The ML-estimated bulk modulus B of CrBiSe$_2$S is on the order of 44.2 GPa. The ML-estimated bulk modulus B of LaCrP$_3$ is on the order of 98 GPa.